Machine-learning estimates for known or invented materials

Calculations on C<sub>12</sub>H<sub>8</sub>NiCl<sub>4</sub>O<sub>2</sub> [P2<sub>1</sub>/c] with ML-r2SCAN+rVV10 shifted to the HSE06 gap yield an efficiency of an ideal solar cell 0.5 μm thick by direct absorption of 0.4 %.